ML estimates for real and hypothetical materials (not simulated directly).

We ran ML-r2SCAN on the (010) facet of RhGaO₃ (Pnma) (from the bulk band edges) and found that its electron affinity is 4.3 eV.
We ran ML-HSE06 on the (100) facet of WMgON₂ (Pmc2₁) (from the bulk band edges) and found that its electron affinity is 4.2 eV.
When the (001) facet of MoCrSr₂O₆ (C2/m) (from the bulk band edges) is calculated with ML-HSE06, the electron affinity is 1.8 eV.
When the (110) facet of MoMnO₄ (P2/c) (from the bulk band edges) is calculated with ML-HSE06, the electron affinity is 5.0 eV.
We ran ML-r²SCAN+rVV10 on the (001) surface of HPOF2 (Pbca) (from the bulk band edges) and found that its electron affinity is 1.3 eV.
We ran ML-r2SCAN on the (010) facet of V₃LiO₈ (P1̄) (from the bulk band edges) and found that its electron affinity is 6.1 eV.
When the (100) facet of ScLaSnS₄ (P2/m) (from the bulk band edges) is calculated with ML-r²SCAN+rVV10, the electron affinity is 3.6 eV.
When the (101) facet of SiO₂ (I4₁/amd) (from the bulk band edges) is calculated with ML-r2SCAN, the electron affinity is 2.1 eV.
We ran ML-HSE06 on the (100) surface of C24H32I6N4Pb (P-1) (from the bulk band edges) and found that its electron affinity is 3.1 eV.
When the (211) facet of MgRaAsF (P4/nmm) (from the bulk band edges) is calculated with ML-r2SCAN, the electron affinity is 1.9 eV.
When the (010) facet of AlNaK₂P₂ (Ibam) (from the bulk band edges) is calculated with ML-r²SCAN+rVV10, the electron affinity is -0.1 eV.
When the (100) facet of orthorhombic GaNdO₃ (from the bulk band edges) is calculated with ML-HSE06 (remark: 4f levels left out), the electron affinity is 2.0 eV.
When the (101̄4) facet of RuBa₄O₆ (R3̄c) (from the bulk band edges) is calculated with ML-r2SCAN, the electron affinity is 1.5 eV.
We ran ML-HSE06 on the (103) facet of In₂TlKCl₈ (I4̄) (from the bulk band edges) and found that its electron affinity is 3.2 eV.
We ran ML-HSE06 on the (103̄) facet of C₁₂H₈N₄O₉ (P1̄) (from the bulk band edges) and found that its electron affinity is 4.4 eV.
We ran ML-r²SCAN+rVV10 on the (-111) surface of C7H9Cl4Pb2NO (P-1) (from the bulk band edges) and found that its electron affinity is 3.1 eV.
When the (102̄) facet of Sr₂Sc₂O₅ (P1̄) (from the bulk band edges) is calculated with ML-r2SCAN, the electron affinity is 0.6 eV.
We ran ML-r2SCAN on the (310) facet of MoAl₂O₆ (P4₂/mnm) (from the bulk band edges) and found that its electron affinity is 6.5 eV.
We ran ML-r2SCAN on the (210) facet of BiSbIr₂Se₂ (P2₁3) (from the bulk band edges) and found that its electron affinity is 4.0 eV.
We ran ML-HSE06 on the (102̄) facet of CdBe₃Tm₄Cs₄Se₃S₉ (P2₁/c) (from the bulk band edges) (remark: 4f levels left out) and found that its electron affinity is 2.2 eV.
When the (001) facet of AlNaO₂ (Pbca) (from the bulk band edges) is calculated with ML-r2SCAN, the electron affinity is 1.6 eV.
We ran ML-HSE06 on the (011) facet of TiPt₂CuO₇ (P1̄) (from the bulk band edges) and found that its electron affinity is 5.1 eV.
We ran ML-HSE06 on the (001) facet of HfInScS₅ (Cm) (from the bulk band edges) and found that its electron affinity is 4.5 eV.
We ran ML-r2SCAN on the (112̄3) facet of ScGa₂YO₆ (R3) (from the bulk band edges) and found that its electron affinity is 2.2 eV.